Neural-network predictions for possibly hypothetical materials (not first-principles results).

Fm-3m Au(111) on Fm-3m Co2FeAl(111)
functional: ML-r2SCAN+rVV10
remark: this method failed a lab check
ideal work of separation: 3.49 J m⁻²

MgAg (100) deposited on ZnO (10-10)
functional: ML-r2SCAN+rVV10
remark: this method failed a lab check
ideal work of separation: 1.86 J m⁻²

CaF2 (110) deposited on AuSn4 (010)
functional: ML-r2SCAN+rVV10
remark: this method failed a lab check
ideal work of separation: 0.37 J m⁻²

Ho (10-11) deposited on RuO2 (110), fit 3
functional: ML-r2SCAN+rVV10
remark: this method failed a lab check
ideal work of separation: 6.24 J m⁻²

Pd3B (001) deposited on YScO3 (001)
functional: ML-r2SCAN+rVV10
remark: this method failed a lab check
ideal work of separation: 1.77 J m⁻²

Rb2PbCl6 (111) deposited on BaPdS2 (010)
functional: ML-r2SCAN+rVV10
remark: this method failed a lab check
ideal work of separation: 0.68 J m⁻²

NbGa3 (101) deposited on RbF (100)
functional: ML-r2SCAN+rVV10
remark: this method failed a lab check
ideal work of separation: 0.50 J m⁻²

FeAs2 (010) deposited on TiRe (100)
functional: ML-r2SCAN+rVV10
remark: this method failed a lab check
ideal work of separation: 3.91 J m⁻²

Ag (111) deposited on NaBr (110)
functional: ML-r2SCAN+rVV10
remark: this method failed a lab check
ideal work of separation: 0.44 J m⁻²

W2C (101) deposited on AlN (10-10)
functional: ML-r2SCAN+rVV10
remark: this method failed a lab check
ideal work of separation: 3.03 J m⁻²

Re (0001) deposited on NdRhO3 (100)
functional: ML-r2SCAN+rVV10
remark: this method failed a lab check
ideal work of separation: 3.28 J m⁻²

I-42m Cu2CdSnTe4(101) on Pm-3m TlCl(110)
functional: ML-r2SCAN+rVV10
remark: this method failed a lab check
ideal work of separation: 0.41 J m⁻²

SrTe (100) deposited on Cu (110), fit 3
functional: ML-r2SCAN+rVV10
remark: this method failed a lab check
ideal work of separation: 1.17 J m⁻²

La2Pd2O5 (110) deposited on BaMgF4 (010)
functional: ML-r2SCAN+rVV10
remark: this method failed a lab check
ideal work of separation: 0.88 J m⁻²

Rb2S (110) deposited on AlAs (110), fit 2
functional: ML-r2SCAN+rVV10
remark: this method failed a lab check
ideal work of separation: 0.80 J m⁻²

YbHg (100) deposited on Zn2SnO4 (001) [spinel (100)]
functional: ML-r2SCAN+rVV10
remark: this method failed a lab check
ideal work of separation: 3.31 J m⁻²